Machine-learning estimates, not calculations

Formula	Functional	Work of separation [J/m²]
P-31m PbSb2O6(10-11) on Pbcn Rh2O3(001)	ML-predicted r2SCAN+rVV10	1.63
AlAs(110) (F-43m)/Li2Te(110) (Fm-3m)	ML-predicted r2SCAN+rVV10	0.35
P6/mmm ScB2(0001) on Im-3m Li(110)	ML-predicted r2SCAN+rVV10	4.05
ZrMo2(111) (Fd-3m)/Co2FeAl(111) (Fm-3m)	ML-predicted r2SCAN+rVV10	4.99
NbP(103) (I41md)/Cu2SnTe3(101) (Imm2)	ML-predicted r2SCAN+rVV10	1.15
CoGe(001) (C2/m)/MnIr(110) (P4/mmm)	ML-predicted r2SCAN+rVV10	4.27
P42/mnm SnO2(100) on R-3m KDyS2(10-11)	ML-predicted r2SCAN+rVV10	0.7
Pn-3m SiC2N4(111) on P63/mmc Na3P(0001)	ML-predicted r2SCAN+rVV10	1.2